Surrogate-model predictions

1. TaN-terminated ε-TaN-type TaN(0001)/Ta(110) interface: estimated r2SCAN+rVV10 (remark: this method has passed no lab check, and failed one on pairs that react) work of separation 4.4 J/m²
2. LaPd3(111) on a CuSe2(001) substrate: estimated r2SCAN+rVV10 work of separation 2.2 J/m²
3. TiC(110)/Ir(001) interface: estimated r2SCAN+rVV10 (remark: this method has passed no lab check, and failed one on pairs that react) work of separation 5.7 J/m²
4. Ta2O5(110)/K(110) interface: estimated r2SCAN+rVV10 (remark: this method failed a lab check: a work of adhesion's change between two substrates) work of separation 1.2 J/m²
5. Pd(100) on a PbO(100) substrate: estimated r2SCAN+rVV10 (remark: this method failed a lab check: work of separation) work of separation 1.4 J/m²
6. Im-3m Fe(100) on Fdd2 Au2O3(110): estimated r2SCAN+rVV10 (remark: this method failed a lab check: work of separation) work of separation 4.6 J/m²
7. YbHg(110) on a Rb2PbCl6(110) substrate: estimated r2SCAN+rVV10 (remark: this method failed a lab check: work of separation) work of separation 2.6 J/m²
8. Y4C5(100) on a NdHg(110) substrate: estimated r2SCAN+rVV10 work of separation 1.6 J/m²
9. Fm-3m LiBr(110) on Cc Ga2Se3(010): estimated r2SCAN+rVV10 work of separation 0.6 J/m²
10. Ag2SiO3(001) on a Rb2ZnCl4(001) substrate: estimated r2SCAN+rVV10 work of separation 0.6 J/m²
11. Mo(100) on a BaBiO3(001) substrate: estimated r2SCAN+rVV10 (remark: this method failed a lab check: work of separation) work of separation 3.3 J/m²
12. Al(111) on a MoC(11-20) substrate: estimated r2SCAN+rVV10 work of separation 3.9 J/m²